{"formula": "BaFeSi2O6", "sg": "C2/c", "xc": "ML-r²SCAN+U", "enthalpy of formation [eV atom⁻¹]": -2.92}
{"formula": "amorphous 52.7Al2O3-33.6PbO-13.7WO3 (mol%)", "xc": "ML-r²SCAN+rVV10", "remark": "a learned potential made the glass", "density ρ [g/cm³]": 5.06}
{"formula": "amorphous 59.5SiO2-37.9HfO2-2.6Sc2O3 (mol%)", "xc": "ML-r²SCAN+rVV10", "remark": "a learned potential made the glass", "E-modulus [GPa]": 83}
{"formula": "amorphous 58TeO2-42SiO2 (mol%)", "xc": "ML-r²SCAN+rVV10", "remark": "a learned potential made the glass", "density ρ [g/cm³]": 4.39}
{"formula": "amorphous 30.7Al2O3-58.8SiO2-10.5TiO2 (mol%)", "xc": "ML-HSE06", "remark": "a learned potential made the glass", "predicted band gap including tail states [eV]": 4.56}
{"formula": "amorphous Hf82Zr11In7 oxide", "xc": "ML-r²SCAN+rVV10", "remark": "a learned potential made the glass", "formation energy [eV atom⁻¹]": -3.62}
{"formula": "Ta solute in Ni at 650 K", "xc": "ML-r2SCAN", "free energy of grain boundary segregation [eV]": -0.51}
{"formula": "orthorhombic Ba2Si5N8", "sg": "Pmn21", "xc": "ML-r2SCAN", "electronic dielectric constant": 4.57}
{"formula": "Ag2CdGeTe4", "sg": "Pc", "case": "(010) surface", "xc": "ML-r²SCAN+rVV10", "IP [eV]": 5.25}
{"formula": "trigonal LuSiHgWN3", "sg": "P-3m1", "case": "(0001) slab", "xc": "ML-r²SCAN+rVV10", "work function [eV]": 4.90}
{"formula": "triclinic C14H22CoN4O10", "sg": "P-1", "xc": "ML-r²SCAN+rVV10", "electron effective mass [m_0]": 9.5}
{"formula": "triclinic HS2NO4F2", "sg": "P-1", "xc": "ML-r²SCAN+rVV10", "predicted bandgap energy [eV]": 6.91}
{"formula": "orthorhombic Re2SeS3", "sg": "Imm2", "xc": "ML-r2SCAN", "enthalpy of formation [eV atom⁻¹]": -0.56}
{"formula": "Mg2GeO4", "sg": "Pnma", "case": "interstitial O", "xc": "ML-r²SCAN with HSE06 band edges", "remark": "further charges may be stable", "trap level E_t − E_v (0/−1) [eV]": 3.46}
{"formula": "Sc0.8Ga0.2O1.5 on GaAs", "xc": "ML-r²SCAN with hybrid band edges", "remark": "a learned potential made the glass; this method failed a lab check", "conduction-edge offset (barrier for electrons) [eV]": 1.79}
{"formula": "amorphous SiO2/HfO2 with an oxide layer of 75% Lu and 25% Ag", "xc": "ML-r2SCAN", "remark": "a learned potential made the glass; this method failed a lab check; the HfO2 is largely crystalline", "threshold voltage shift [V]": -0.592}
{"formula": "Sc25Cu2Ag3Pb15", "sg": "Imm2", "case": "(010) surface", "xc": "ML-r2SCAN", "work function [eV]": 4.01}
{"formula": "tetragonal BCrF3", "sg": "P4/mmm", "xc": "ML-r²SCAN+U", "predicted bandgap energy [eV]": 1.04}
{"formula": "tetragonal Ga2NaKO4", "sg": "I-4", "case": "migration of the K vacancy, ion charge: 2, path: the easiest", "xc": "ML-r²SCAN on a learned potential's paths", "migration barrier [eV]": 0.95}
{"formula": "Cr(110) on HfGeO4(001) (scheelite structure)", "xc": "ML-r²SCAN+rVV10", "remark": "this method failed a lab check", "interface separation energy [J/m²]": 2.31}
{"formula": "monoclinic C9H10AgNO2", "sg": "P21", "xc": "ML-r²SCAN+rVV10", "hole effective mass [m_0]": 4.9}
{"formula": "amorphous 60La2O3-22.4TiO2-17.6SiO2 (mol%)", "xc": "ML-r2SCAN", "remark": "a learned potential made the glass", "formation energy [eV atom⁻¹]": -3.44}
{"formula": "largely disordered Ir3La/Al2O3 stack, with 7 O/nm² at the interface", "xc": "ML-r2SCAN", "remark": "a learned potential made the glass", "unrelaxed W_ad [J/m²]": 2.65}
{"formula": "N-terminated diamond(001)/ReB2 interface", "xc": "ML-r²SCAN with HSE06 band edges", "remark": "this method failed a lab check", "electron Schottky barrier [eV]": 3.07}
{"formula": "A-site-ordered perovskite Cr4Mn3LaO12", "xc": "ML-HSE06", "electronic dielectric constant": 5.46}
{"formula": "rhombohedral Ga7Zn8SbAs8S8", "sg": "R3m", "xc": "ML-r2SCAN", "predicted bandgap energy [eV]": 0.50}
{"formula": "Sr2FeTaO6", "sg": "P21/c", "case": "(11-1) surface", "xc": "ML-r²SCAN+U", "IP [eV]": 4.79}
{"formula": "ML SnSe2/Pd(100)", "xc": "ML-r²SCAN+rVV10 with HSE06 band edges", "remark": "this method failed a lab check", "electron Schottky barrier [eV]": 0.15}
{"formula": "InTaO4(010) (wolframite structure) covered by Pb(111)", "xc": "ML-r²SCAN+rVV10", "remark": "this method failed a lab check", "interface separation energy [J/m²]": 0.68}
{"formula": "Ca2Fe(PO4)2·4H2O", "sg": "P-1", "case": "(100) surface", "xc": "ML-r²SCAN+U", "specific surface energy [J/m²]": 0.48}
{"formula": "tetragonal AlGaAs2(001) [zincblende (100)] covered by cubic Cs2PbCl6(100)", "xc": "ML-r²SCAN+rVV10", "remark": "this method failed a lab check", "work of separation per unit area [J/m²]": 0.33}
{"formula": "amorphous 68.9Ta2O5-19.8Lu2O3-11.3TeO2 (mol%)", "xc": "ML-r²SCAN+rVV10", "remark": "a learned potential made the glass", "density ρ [g/cm³]": 7.82}